Machine-learning estimates, not calculations

{"formula": "alpha-quartz SiO2", "sg": "P3221", "case": "vacancy of Si next to interstitial H", "xc": "surrogate HSE06", "remark": "shallow levels aren't counted", "0/-1 charge-state transition energy above the VBM [eV]": 3.12}
{"formula": "4H-SiC", "sg": "P63mc", "case": "Ti on Si's site next to vanadium (V, which isn't a vacancy) on Si's site", "xc": "ML-predicted HSE06", "remark": "shallow levels aren't counted", "transition level above valence band (+1/0) [eV]": 1.06}
{"formula": "bulk hexagonal BN", "case": "extra B atom between lattice sites and a single Ca atom replacing B on neighbouring sites", "xc": "ML-predicted HSE06", "remark": "shallow levels aren't counted", "transition level above valence band (0/-1) [eV]": 5.07}
{"formula": "monoclinic HfO2", "sg": "P21/c", "case": "Al_Hf-Be_Hf pair", "xc": "ML-estimated HSE06", "remark": "shallow levels aren't counted", "thermodynamic +1/0 level above the valence band [eV]": 0.61}
{"formula": "monoclinic ZrO2", "case": "C on O's site next to interstitial Cr", "xc": "surrogate HSE06", "remark": "shallow levels aren't counted", "+4/+2 level relative to the VBM [eV]": 2.43}
{"formula": "bixbyite In2O3", "sg": "Ia-3", "case": "H_i interstitial beside Na on the In site", "xc": "estimated HSE06", "remark": "shallow levels aren't counted", "ε(+1/0) − E_V [eV]": 0.53}
{"formula": "bulk 2H-MoS2", "case": "Re on Mo's site next to interstitial Mo", "xc": "estimated HSE06", "remark": "shallow levels aren't counted", "E(+1/0) − E_VBM [eV]": 1.29}
{"formula": "beta-Si3N4", "case": "P occupying one N site next to a single S atom replacing N", "xc": "ML-predicted HSE06", "remark": "shallow levels aren't counted", "+3/+2 level, VBM-referenced [eV]": 0.05}
{"formula": "ZrSiO4", "sg": "I41/amd", "case": "P on Si's site next to Zn on Zr's site", "xc": "ML-predicted HSE06", "remark": "shallow levels aren't counted", "transition level for +1/0 relative to the VBM [eV]": 0.62}
{"formula": "HfZrO4", "sg": "Pc", "case": "V_Hf defect as a nearest neighbour of a single Zr vacancy, an ordered alloy", "xc": "ML-predicted HSE06", "remark": "shallow levels aren't counted", "-1/-2 ionization level above the VBM [eV]": 1.58}
{"formula": "bromellite (BeO)", "case": "nearest-neighbor pair of Hf in place of one Be atom and a Hf atom occupying a Be site", "xc": "ML-HSE06", "remark": "shallow levels aren't counted", "transition level above valence band (0/-1) [eV]": 8.26}
{"formula": "diamond cubic Si", "sg": "Fd-3m", "case": "substitutional Cl on the Si site adjacent to the Pt-on-Si substitution", "xc": "ML-predicted HSE06", "remark": "shallow levels aren't counted", "+1/0 level, VBM-referenced [eV]": 0.84}
{"formula": "monoclinic Ga2O3", "case": "B_Ga substitutional defect and substitutional C on the O site side by side", "xc": "ML-HSE06", "remark": "shallow levels aren't counted", "ε(0/-1) above the valence band maximum [eV]": 3.86}
{"formula": "rutile SnO2", "case": "nearest-neighbour pair of the S-on-O substitution and the Fe-on-Sn substitution", "xc": "ML-estimated HSE06", "remark": "shallow levels aren't counted", "position of the +4/+2 level above the VBM [eV]": 0.94}
{"formula": "SiGe, ordered as zinc blende (the real alloy is random)", "case": "nearest-neighbour configuration of the O-on-Si substitution and a single Sn atom replacing Ge", "xc": "ML-HSE06", "remark": "shallow levels aren't counted", "energy of the 0/-1 transition above the valence band top [eV]": 1.01}
{"formula": "InGaZnO4", "sg": "P2/m", "case": "complex of the Zr_In substitutional defect and one Zn atom in place of a host Ga atom at nearest-neighbour separation, an ordered alloy", "xc": "estimated HSE06", "remark": "shallow levels aren't counted", "thermodynamic charge transition level (+1/0) from the valence band [eV]": 0.34}